Q: What does ML-HSE06+SOC give for the AlSb₀.₄₃₇₅As₀.₅₆₂₅/In₀.₁₂₅Al₀.₆₂₅Ga₀.₂₅As heterojunction grown on Si(001) (remark: this method failed a lab check)?
A: The valence-band edge of AlAs₀.₅₆₂₅Sb₀.₄₃₇₅ above that of In₀.₁₂₅Al₀.₆₂₅Ga₀.₂₅As is 0.5 eV.

Task: estimate the ML-HSE06+SOC result for the ZnTe₀.₁₂₅S₀.₈₇₅/ZnSe₀.₇₅S₀.₂₅ heterojunction grown on GaSb(001) (remark: this method failed a lab check).
Answer: valence-band edge of ZnS₀.₈₇₅Te₀.₁₂₅ above that of ZnS₀.₂₅Se₀.₇₅ 0.1 eV

Task: estimate the ML-HSE06+SOC result for AlAs0.875Sb0.125/In0.5625Al0.4375P on GaAs(001) (remark: this method failed a lab check).
Answer: valence-band edge of AlAs₀.₈₇₅Sb₀.₁₂₅ above that of In₀.₅₆₂₅Al₀.₄₃₇₅P 0.5 eV

Task: estimate the ML-HSE06+SOC result for the Cd₀.₈₁₂₅Zn₀.₁₈₇₅Te/Mg₀.₅Hg₀.₅Te heterojunction grown on CdTe(001) (remark: this method failed a lab check).
Answer: valence-band edge of Zn₀.₁₈₇₅Cd₀.₈₁₂₅Te above that of Hg₀.₅Mg₀.₅Te 0.1 eV

Q: What does ML-HSE06+SOC give for the In₀.₇₅Ga₀.₂₅As₀.₇₅P₀.₂₅/Al₀.₂₅In₀.₇₅As heterojunction grown on In₀.₁₂₅Ga₀.₈₇₅As(001) (remark: this method failed a lab check)?
A: The valence-band edge of In₀.₇₅Ga₀.₂₅As₀.₇₅P₀.₂₅ above that of In₀.₇₅Al₀.₂₅As is 0.0 eV.

Task: estimate the ML-HSE06+SOC result for the Al₀.₅Ga₀.₅As₀.₂₅P₀.₇₅/AlP₀.₇₅As₀.₂₅ heterojunction grown on GaP(110) (remark: this method failed a lab check).
Answer: valence-band edge of Al₀.₅Ga₀.₅As₀.₂₅P₀.₇₅ above that of AlAs₀.₂₅P₀.₇₅ 0.3 eV

Q: What does ML-HSE06+SOC give for the Al₀.₅₆₂₅Ga₀.₄₃₇₅As₀.₄₃₇₅Sb₀.₅₆₂₅/In₀.₁₈₇₅Al₀.₅Ga₀.₃₁₂₅As₀.₃₁₂₅Sb₀.₆₈₇₅ heterojunction grown on InP(001) (remark: this method failed a lab check)?
A: The valence-band edge of Al₀.₅₆₂₅Ga₀.₄₃₇₅As₀.₄₃₇₅Sb₀.₅₆₂₅ above that of In₀.₁₈₇₅Al₀.₅Ga₀.₃₁₂₅As₀.₃₁₂₅Sb₀.₆₈₇₅ is -0.2 eV.

Task: estimate the ML-HSE06+SOC result for the Al₀.₄₃₇₅In₀.₅₆₂₅As/InP heterojunction grown on GaSb(001) (remark: this method failed a lab check).
Answer: valence-band edge of In₀.₅₆₂₅Al₀.₄₃₇₅As above that of InP 0.1 eV

Q: What does ML-HSE06+SOC give for Al0.1875Ga0.8125As0.875P0.125/GaAs0.6875P0.3125 on GaAs(001) (remark: this method failed a lab check)?
A: The valence-band edge of Al₀.₁₈₇₅Ga₀.₈₁₂₅As₀.₈₇₅P₀.₁₂₅ above that of GaAs₀.₆₈₇₅P₀.₃₁₂₅ is -0.1 eV.

Q: What does ML-HSE06+SOC give for the Al₀.₀₆₂₅In₀.₉₃₇₅P/InSb heterojunction grown on In₀.₈₁₂₅Ga₀.₁₈₇₅P(110) (remark: this method failed a lab check)?
A: The valence-band edge of In₀.₉₃₇₅Al₀.₀₆₂₅P above that of InSb is -1.7 eV.

Task: estimate the ML-HSE06+SOC result for AlAs0.875P0.125/In0.125Al0.625Ga0.25As0.5Sb0.5 on GaAs0.1875Sb0.8125(001) (remark: this method failed a lab check).
Answer: valence-band edge of AlAs₀.₈₇₅P₀.₁₂₅ above that of In₀.₁₂₅Al₀.₆₂₅Ga₀.₂₅As₀.₅Sb₀.₅ -0.4 eV

Q: What does ML-HSE06+SOC give for In0.9375Ga0.0625As0.125P0.875/Zn0.625Mg0.375Se on InP(001) (remark: this method failed a lab check)?
A: The valence-band edge of In₀.₉₃₇₅Ga₀.₀₆₂₅As₀.₁₂₅P₀.₈₇₅ above that of Zn₀.₆₂₅Mg₀.₃₇₅Se is 0.7 eV.

Q: What does ML-HSE06+SOC give for the In₀.₅Ga₀.₅As₀.₉₃₇₅Sb₀.₀₆₂₅/CdSe₀.₃₇₅S₀.₆₂₅ heterojunction grown on GaAs(001) (remark: this method failed a lab check)?
A: The valence-band edge of In₀.₅Ga₀.₅As₀.₉₃₇₅Sb₀.₀₆₂₅ above that of CdS₀.₆₂₅Se₀.₃₇₅ is 1.3 eV.

Task: estimate the ML-HSE06+SOC result for Al0.1875Ga0.8125Sb/GaAs0.5625Sb0.4375 on InP(001) (remark: this method failed a lab check).
Answer: valence-band edge of Al₀.₁₈₇₅Ga₀.₈₁₂₅Sb above that of GaAs₀.₅₆₂₅Sb₀.₄₃₇₅ 0.4 eV

Q: What does ML-HSE06+SOC give for the GaP/AlAs heterojunction grown on GaAs(001) (remark: this method failed a lab check)?
A: The valence-band edge of GaP above that of AlAs is 0.3 eV.

Task: estimate the ML-HSE06+SOC result for CdS0.375Se0.5625Te0.0625/Hg0.1875Mg0.8125Se on GaSb(001) (remark: this method failed a lab check).
Answer: valence-band edge of CdS₀.₃₇₅Se₀.₅₆₂₅Te₀.₀₆₂₅ above that of Hg₀.₁₈₇₅Mg₀.₈₁₂₅Se 0.3 eV

Task: estimate the ML-HSE06+SOC result for In0.25Ga0.75As0.6875Sb0.3125/GaP on GaAs(001) (remark: this method failed a lab check).
Answer: valence-band edge of In₀.₂₅Ga₀.₇₅As₀.₆₈₇₅Sb₀.₃₁₂₅ above that of GaP 0.9 eV

Q: What does ML-HSE06+SOC give for In0.25Ga0.75As0.25Sb0.75/Al0.5Ga0.5As0.75Sb0.25 on In0.82Al0.18As(001) (remark: this method failed a lab check)?
A: The valence-band edge of In₀.₂₅Ga₀.₇₅As₀.₂₅Sb₀.₇₅ above that of Al₀.₅Ga₀.₅As₀.₇₅Sb₀.₂₅ is 0.4 eV.

Task: estimate the ML-HSE06+SOC result for the In₀.₄₃₇₅Ga₀.₅₆₂₅As₀.₃₇₅Sb₀.₆₂₅/Al₀.₁₂₅In₀.₈₇₅P heterojunction grown on InP(001) (remark: this method failed a lab check).
Answer: valence-band edge of In₀.₄₃₇₅Ga₀.₅₆₂₅As₀.₃₇₅Sb₀.₆₂₅ above that of In₀.₈₇₅Al₀.₁₂₅P 1.2 eV

Task: estimate the ML-HSE06+SOC result for the In₀.₄₃₇₅Ga₀.₅₆₂₅As₀.₃₁₂₅Sb₀.₆₈₇₅/In₀.₁₂₅Al₀.₈₇₅As₀.₀₆₂₅Sb₀.₉₃₇₅ heterojunction grown on GaSb(110) (remark: this method failed a lab check).
Answer: valence-band edge of In₀.₄₃₇₅Ga₀.₅₆₂₅As₀.₃₁₂₅Sb₀.₆₈₇₅ above that of In₀.₁₂₅Al₀.₈₇₅As₀.₀₆₂₅Sb₀.₉₃₇₅ 0.2 eV

Q: What does ML-HSE06+SOC give for the Ga₀.₅₆₂₅In₀.₄₃₇₅P/Ga₀.₆₂₅Al₀.₃₇₅P heterojunction grown on GaAs₀.₀₆₂₅P₀.₉₃₇₅(001) (remark: this method failed a lab check)?
A: The valence-band edge of In₀.₄₃₇₅Ga₀.₅₆₂₅P above that of Al₀.₃₇₅Ga₀.₆₂₅P is 0.4 eV.

Q: What does ML-HSE06+SOC give for the Ge/In₀.₁₂₅Al₀.₆₈₇₅Ga₀.₁₈₇₅P heterojunction grown on Si₀.₇₅Ge₀.₂₅(001) (remark: this method failed a lab check)?
A: The valence-band edge of Ge above that of In₀.₁₂₅Al₀.₆₈₇₅Ga₀.₁₈₇₅P is 1.6 eV.

Task: estimate the ML-HSE06+SOC result for the Ga₀.₁₂₅In₀.₈₇₅As/In₀.₆₈₇₅Al₀.₃₁₂₅As₀.₇₅Sb₀.₂₅ heterojunction grown on InAs(001) (remark: this method failed a lab check).
Answer: valence-band edge of In₀.₈₇₅Ga₀.₁₂₅As above that of In₀.₆₈₇₅Al₀.₃₁₂₅As₀.₇₅Sb₀.₂₅ -0.1 eV

Task: estimate the ML-HSE06+SOC result for the In₀.₂₅Al₀.₄₃₇₅Ga₀.₃₁₂₅N/Ga₀.₈₇₅In₀.₁₂₅N heterojunction grown on In₀.₀₆₂₅Ga₀.₉₃₇₅N(101̄0) (remark: this method failed a lab check).
Answer: valence-band edge of In₀.₂₅Al₀.₄₃₇₅Ga₀.₃₁₂₅N above that of In₀.₁₂₅Ga₀.₈₇₅N -0.2 eV